Estimated by a model fitted to DFT

According to estimated HSE06, P migration by the interstitial mechanism in BeO (P63mc) (wurtzite, charge -1) has a migration barrier of 1.49 eV.
According to ML-predicted HSE06, the first-neighbour pair formed by Zn on the Ga sublattice and Ba occupying one Ga site in CuAu-I ordered InGaAs2 (an ordered alloy) has a binding energy (positive if they attract) (Ba_Ga(+1) + Zn_Ga(-1) + h⁺ → Ba_Ga–Zn_Ga(+1)) of 0.43 eV.
At the ML-predicted HSE06 level, a V_C vacancy beside Pt at a C site in 4H-SiC (remark: shallow levels aren't counted) shows a depth of the +1/0 level below the CBM of 1.66 eV.
At the estimated r2SCAN level, S_O + V_O complex in charge state -2 in ZrO2 (tetragonal) shows a migration barrier of 3.12 eV.
According to estimated r2SCAN, Pd(i) in the +3 charge state in TiO2 (rutile) has a migration barrier of 0.95 eV.
At the ML-estimated HSE06 level, the Ta_Ga-Ga_i pair in zinc-blende GaAs (F-43m) shows a binding energy (positive if they attract) (between neutral defects) of 0.77 eV.
At the ML-predicted r2SCAN level, As migration by the interstitial mechanism in InGaZnO4 (P2/m) (ordered crystalline, charge +1) shows an activation energy for migration of 0.85 eV.
At the ML-estimated HSE06 level, Ba on Si's site next to F on O's site in sinoite (Si2N2O) shows a complex binding energy for total charge +2 of 1.23 eV.
According to surrogate HSE06, Re on the Al sublattice in the first coordination shell of F at a site normally held by O in theta-Al2O3 (C2/m) (remark: shallow levels aren't counted) has a thermodynamic +2/+1 level above the valence band of 3.18 eV.
At the ML-estimated r2SCAN level, interstitial N carrying total charge +3 in HfO2 (monoclinic) shows a diffusion barrier of 1.87 eV.
According to ML-HSE06, a Te atom occupying an O site paired with a Na interstitial in wurtzite ZnO has a binding energy for all-neutral constituents of 0.26 eV.
According to ML-HSE06, interstitially diffusing Fe in the +3 charge state in YOF (R-3m) (rhombohedral) has a rate-limiting migration barrier of 2.11 eV.
According to ML-predicted HSE06, one Sc atom in place of a host Ga atom with As occupying one Ga site as its nearest neighbour in wurtzite GaN (P63mc) has a binding energy (Fermi level at the conduction band's bottom) of 0.25 eV.
According to ML-predicted r2SCAN, C_Sc + V_Sc complex in the -2 charge state in Sc2O3 (bixbyite) has a migration enthalpy of 2.77 eV.
According to surrogate HSE06, Cd at a site normally held by Zr immediately neighbouring Ca substituting for Hf in HfZrO4 (Pc) (an ordered alloy) has a binding energy for Ca_Hf(-2) + Cd_Zr(-2) → Ca_Hf–Cd_Zr(-4) of -0.49 eV.
According to surrogate HSE06, Li on the Zr site paired with a C interstitial in zircon, ZrSiO4 has a binding energy (positive if they attract) (between neutral defects) of 8.78 eV.
At the ML-HSE06 level, Bi on C's site next to interstitial C in diamond shows a binding energy (positive if they attract) (Bi_C(-1) + C_i(0) → Bi_C–C_i(-1)) of 3.89 eV.
According to ML-HSE06, Ca on Ga's site next to interstitial K in β-Ga2O3 (remark: shallow levels aren't counted) has a E(+1/0) − E_VBM of 0.5 eV.
At the ML-estimated HSE06 level, an extra, interstitial Co atom paired with an extra, interstitial Si atom in silicon shows a binding energy at E_F = the conduction band's bottom of 1.71 eV.
At the ML-predicted HSE06 level, Se at an O site beside Al in place of one In atom in bixbyite In2O3 (Ia-3) shows a binding energy (positive if they attract) (between neutral defects) of 0.38 eV.
According to ML-HSE06, a nearest-neighbor pair of a Sb_Ge substitution and Ga replacing a Ge atom in diamond-cubic Ge has a binding energy of the 0 complex of 0.44 eV.
At the ML-estimated DFT (r2SCAN) level, vanadium interstitial migration in rhombohedral lanthanum aluminium oxide (singly positive) shows a migration barrier of 1.51 eV.
At the ML-predicted HSE06 level, Ni in interstitial configuration carrying total charge +1 in InP (F-43m) (zinc-blende) shows a migration barrier of 0.53 eV.
At the ML-predicted r2SCAN level, mobile interstitial Mn, q = +4 in GeO2 (rutile) shows a hopping barrier for long-range diffusion of 1.39 eV.
According to ML-estimated HSE06, the S_P substitutional defect as a nearest neighbour of an extra Na atom between lattice sites in 3C-GaP (remark: shallow levels aren't counted) has a charge transition level (+2/0) below the conduction band minimum of 0.21 eV.
At the estimated HSE06 level, a complex of Ge on the W site and interstitial Cl in 2H-WSe2 (P63/mmc) shows a neutral-state association energy of 1.44 eV.
According to estimated r2SCAN, Cd(W) diffusing via V(W) in W (bcc) has a kinetic barrier to long-range diffusion of 2.11 eV.
According to estimated HSE06, a complex of an interstitial Cu atom and S on the O sublattice at nearest-neighbour separation in hafnon, HfSiO4 has a fixed-charge binding energy for S_O(0) + Cu_i(-1) → S_O–Cu_i(-1) of 1.06 eV.
According to ML-predicted HSE06, a complex of Zr at a B site and interstitial F in h-BN (P63/mmc) (remark: shallow levels aren't counted) has a ε(-1/-2) referenced to the valence band edge of 5.27 eV.
According to ML-predicted HSE06, substitutional P on the Ca site paired with In on the Ca sublattice at nearest-neighbour distance in fluorite CaF2 has a binding energy of the complex formed via In_Ca(-1) + P_Ca(-1) → In_Ca–P_Ca(-2) of 1.66 eV.
At the estimated HSE06 level, the V_Si-C_i pair in zinc-blende SiGe (an ordered alloy) (remark: shallow levels aren't counted) shows a E(-1/-2) − E_VBM of 0.83 eV.
According to surrogate HSE06, substitutional B on the Si sublattice paired with Li at a Si site in α-quartz SiO2 (remark: shallow levels aren't counted) has an energy of the -1/-2 transition above the valence band top of 3.58 eV.